| crystal | space group | theory | onset of direct absorption at 10 per μm [eV] |
|---|---|---|---|
| Bi₃Ag₂NaO₆ | P2₁/m | ML-r2SCAN+rVV10 shifted to the HSE06 gap | 3.7 |
| Re₂RbCsO₈ | P3̄m1 | ML-r2SCAN+rVV10 shifted to the HSE06 gap | 6.1 |
| PtNiF₆ | Fm3̄m | ML-r2SCAN+U shifted to the HSE06 gap | 5.0 |
| MnCu₂SiS₄ | I4̄2m | ML-r2SCAN shifted to the HSE06 gap | 3.3 |
| MgSn3As4 | P21 | ML-r2SCAN+rVV10 shifted to the HSE06 gap | 1.7 |
| BaMg3Hf4O12 | I4mm | ML-r2SCAN shifted to the HSE06 gap | 6.5 |
| Ag3NbF8 | C222 | ML-r2SCAN+rVV10 shifted to the HSE06 gap | 3.6 |
| VBa₃Se₅ | Pnma | ML-r2SCAN+rVV10 shifted to the HSE06 gap | 2.2 |
| K2BaThO4 | P2/m | ML-r2SCAN+rVV10 shifted to the HSE06 gap | 5.7 |
| YMn2PaO8 | C2 | ML-r2SCAN shifted to the HSE06 gap | 3.3 |
| C₁₄H₈Cl₄K₂O₅ | C2/c | ML-r2SCAN+rVV10 shifted to the HSE06 gap | 5.0 |
| GeF2I2 | C2/m | ML-r2SCAN+rVV10 shifted to the HSE06 gap | 3.9 |
| C₁₂H₂₁SO₂ | I4̄m2 | ML-r2SCAN+rVV10 shifted to the HSE06 gap | 5.0 |
| Sn₄SrTe₅ | Immm | ML-r2SCAN+rVV10 shifted to the HSE06 gap | 1.0 |
| NiSbO(PO4)2 | Pnma | ML-r2SCAN+U shifted to the HSE06 gap | 2.8 |
| C8H26Br6O4S4Te | P-1 | ML-r2SCAN shifted to the HSE06 gap with spin–orbit coupling | 3.1 |
| RhMgNaH₆ | P3̄1c | ML-r2SCAN shifted to the HSE06 gap | 5.1 |
| YVS4O13 | Ibca | ML-r2SCAN shifted to the HSE06 gap | 5.7 |
| PbCu₂SiS₄ | I4̄2m | ML-r2SCAN shifted to the HSE06 gap | 2.7 |
| In₂TlRb₃Cs₆Br₁₂ | C2/m | ML-r2SCAN+rVV10 shifted to the HSE06 gap | 4.1 |
| ZrCu₂O₄ | I4₁/amd | ML-r2SCAN shifted to the HSE06 gap | 3.7 |
| Zn2Br3Cl | C2/m | ML-r2SCAN+rVV10 shifted to the HSE06 gap | 5.6 |
| AlF3 | R-3c | ML-r2SCAN shifted to the HSE06 gap | 10.6 |
| K2PdF5 | C2/c | ML-r2SCAN shifted to the HSE06 gap | 3.2 |
| C₂H₆MoO₆ | P2₁/c | ML-r2SCAN+U+rVV10 shifted to the HSE06 gap | 5.0 |
| MoCeN₃ | C2/c | ML-r2SCAN shifted to the HSE06 gap | 2.4 |
| CuLuSrTeSe₂ | Cmcm | ML-r2SCAN+rVV10 shifted to the HSE06 gap | 3.3 |
| Mo₃Se₂S₄ | P6̄m2 | ML-r2SCAN shifted to the HSE06 gap with spin–orbit coupling | 2.0 |
| tin(II) bromide (SnBr₂) | C2/m | ML-r2SCAN+rVV10 shifted to the HSE06 gap | 3.4 |
| UAg₂LiS₄ | P2/m | ML-r2SCAN shifted to the HSE06 gap | 1.9 |
| K4HfSn6BiO18 | P-1 | ML-r2SCAN shifted to the HSE06 gap | 3.3 |
| Au₂MgO₄ | Pnma | ML-r2SCAN shifted to the HSE06 gap | 3.5 |